Machine-learning estimates for possibly hypothetical materials (not first-principles results).

We ran ML-r²SCAN on V2NiB2 (P4/mbm) and found that its ε2^inter(1 eV) is 35. When Mg3CuSc8 (R3m) is calculated with ML-r²SCAN, the ε2^inter(1 eV) is 38. When YScAl6 intermetallic (P4/mmm, tetragonal) is calculated with ML-r²SCAN, the ε2^inter(1 eV) is 14. We ran ML-r²SCAN on Sr2Ag3Zn5 (P-4m2) and found that its ε2^inter(1 eV) is 40. We ran ML-r²SCAN on NbV7Ir14Au2 (Immm) and found that its ε2^inter(1 eV) is 54. When ordered In0.5Ga2.5N2 (P-4m2, tetragonal) is calculated with ML-r²SCAN, the ε2^inter(1 eV) is 7. When MgAg2Ga2 intermetallic (P-3m1, trigonal) is calculated with ML-r²SCAN, the ε2^inter(1 eV) is 20. When lanthanum hafnium antimonide (La3Hf10Sb11) (P4/mmm, tetragonal) is calculated with ML-r²SCAN, the ε2^inter(1 eV) is 25. We ran ML-r²SCAN on La6C2NS3 (C2/m, monoclinic) and found that its ε2^inter(1 eV) is 1.7. We ran ML-r²SCAN on Ru4CuNi5 intermetallic (P4/mmm, tetragonal) and found that its ε2^inter(1 eV) is 82. When La2Au3Ni6 (P-62m) is calculated with ML-r²SCAN, the ε2^inter(1 eV) is 44. We ran ML-r²SCAN on PtGaGeSe6 (C2/m, monoclinic) and found that its ε2^inter(1 eV) is 8.